Estimates, from a fitted model

The ML-estimated volume per atom associated with SrH5VCO7 is 9.62 Å³.
Importantly, the ML-estimated Debye temperature θ_D of CuRh2Se3.2S0.8 is 180 K.
Room-temperature ML-estimated thermal conductivity of PdSb2Se6 (space group C2/m): 2.68 W/mK
Under ambient conditions, Sm3Nb0.42Ta0.58O7 has an ML-estimated elastic modulus E of 189 GPa.
As a reference point, CdInI5 has an ML-estimated Debye θ of 102 K.
entry: BiNb3Mg4Pr2Sb4 | ML-estimated lattice part of the thermal conductivity | 1.84 W/(m K)